crystal	theory	mass density ρ_m [g/cc]
amorphous SiO2–Y2O3–Ta2O5 (83 mol% SiO2, 12.3 mol% Y2O3, 4.7 mol% Ta2O5)	an ML model of a learned potential	3.22
amorphous Si0.89Sr0.06Y0.05O1.44N0.32	an ML model of a learned potential	2.68
amorphous Sb18Se82 (at.%)	an ML model of a learned potential	4.69
amorphous Se85Hf15 oxynitride with 18% N	an ML model of a learned potential	4.24
amorphous Si0.96La0.04O1.07N0.6	an ML model of a learned potential	2.78
amorphous Si16As43Te21S20 (at.%)	an ML model of a learned potential	3.81
amorphous As10Sb11Se79 (at.%)	an ML model of a learned potential	4.49
amorphous TeO2–MgO–Al2O3–Sc2O3 (56 mol% TeO2, 29.7 mol% MgO, 9.7 mol% Al2O3, 4.6 mol% Sc2O3)	an ML model of a learned potential	4.15
amorphous Sb50Se50	an ML model of a learned potential	5.38
amorphous As21Ge9S70	an ML model of a learned potential	2.60
amorphous Si12Te56S32 (at.%)	an ML model of a learned potential	4.32
amorphous Ga7As7Se32S54 (at.%)	an ML model of a learned potential	3.08
amorphous Si41Al33Ta26 oxynitride with 38% N	an ML model of a learned potential	4.47
amorphous Si13Sb19Se68 (at.%)	an ML model of a learned potential	4.31
amorphous Si14Sb5S71Te10	an ML model of a learned potential	2.56
amorphous Al0.56Ga0.44O0.75N0.5	an ML model of a learned potential	3.65
amorphous SiO2–Al2O3–TiO2 (66.2 mol% SiO2, 25 mol% Al2O3, 8.8 mol% TiO2)	an ML model of a learned potential	2.44
amorphous Si50Al44Sr6 oxynitride with 37% N	an ML model of a learned potential	2.93
amorphous Ge62As16Se22	an ML model of a learned potential	4.80
amorphous S86Y8Ti6 oxide	an ML model of a learned potential	3.05
amorphous As78Sr22 oxide	an ML model of a learned potential	3.85
amorphous Si0.73Ta0.27O1.89N0.16	an ML model of a learned potential	3.61
amorphous SiO2–SrO–Al2O3 (57.1 mol% SiO2, 37 mol% SrO, 5.8 mol% Al2O3)	an ML model of a learned potential	3.20
amorphous Al0.5Si0.36Sr0.14O1.47N0.09	an ML model of a learned potential	2.92